# A fitted model's guesses for known or invented materials (not calculations)

With ML-r²SCAN, we obtain for amorphous Ba85Nb15 oxide (remark: a learned potential made the glass) a low-frequency dielectric constant of 17.3.